Surrogate-model predictions

Calculations on the 1NN complex of the H_i defect with Ti at a site normally held by Hf in HfO2 [Pca21] with surrogate HSE06 (remark: shallow levels aren't counted) yield a 0/-2 level, VBM-referenced of 4.29 eV.